In place of calculations or measurements, all entries below give a machine-learned model's estimate of what the named method would yield. Some random noise has been added.

Our surrogate r²SCAN+rVV10 estimate of the relaxed adhesion energy (work per area to split the interface, minimized over which surface keeps the impurity) for W(110) on SiO2(111) (α-cristobalite type) with 5.7 atoms of phosphorus per square nanometre between them (remark: this method failed a lab check: a work of adhesion's change between two substrates) is 0.56 J m⁻².
The surrogate r²SCAN+rVV10 result for the relaxed adhesion energy (work per area to split the interface, minimized over which surface keeps the impurity) of an overlayer of Pt(001) on thortveitite-type Y2Si2O7(110) with 0.60 ML of carbon at the buried interface (remark: this method failed a lab check: a work of adhesion's change between two substrates) is 0.8 J m⁻².
For HfO2(100) (polar orthorhombic hafnia type) coated with Mo(110), with hydrogen at a coverage of 0.55 ML at the boundary (remark: not checked against measurements), we find the surrogate r2SCAN meta-GGA separation energy per unit area (after relaxation, impurity kept on the side that minimizes the energy) to be 1.0 J m⁻².
We consider the Ga(010)/Sr-terminated cubic perovskite-type SrVO3(001) junction incorporating a sheet density of 1.4e15 boron atoms per cm² (remark: not checked against measurements), for which the surrogate r2SCAN meta-GGA impurity-modified work of separation is about 1.2 J m⁻².
We consider an overlayer of Ni(111) on rock salt-type ZrN(110) with 2.3 carbon atoms per square nanometre at the buried interface (remark: this method has passed no lab check, and failed one on pairs that react), for which the surrogate r²SCAN+rVV10 work of separation after relaxation is about 3.6 J m⁻².
Using surrogate r²SCAN+rVV10, we find that the relaxed separation work for the interface between Cu(111) and Ti-terminated aluminium diboride-type TiB2(0001) containing 7.0 atoms/nm² of chlorine (remark: this method has passed no lab check, and failed one on pairs that react) is about 0.3 J m⁻².
With surrogate r²SCAN+rVV10, the work of separation (relaxed, with the impurity staying on whichever surface gives the lower energy) for Ag(111)/GeO2(101) (rutile type) with zirconium at 8.7 atoms per nm² between film and substrate (remark: this method failed a lab check: a work of adhesion's change between two substrates) is 2.0 J m⁻².
The surrogate r²SCAN+rVV10 data give the separation energy per unit area (after relaxation, impurity kept on the side that minimizes the energy) for the Zn(0001)/anti-CdI2-type Ta2C(01-12) interface after the addition of chromium at 4.4 atoms per nm² (remark: this method has passed no lab check, and failed one on pairs that react) as about 3.4 J m⁻².
The surrogate r²SCAN+rVV10 prediction for the relaxed separation work (lower of the values for leaving the impurity on the film or on the substrate) of the Ni(111)/Ta-terminated TaN(0001) (ε-TaN type) interface with fluorine at a dose of 8.6e14 cm^-2 (remark: this method has passed no lab check, and failed one on pairs that react) is 0.9 J m⁻².
